Machine-learning estimates, not calculations

ML-estimated r2SCAN+rVV10 gives Os (0001) (P6_3/mmc) covered by WTe2 (001) (Pmn2_1) a work of separation W_sep of 1.6 J/m^2.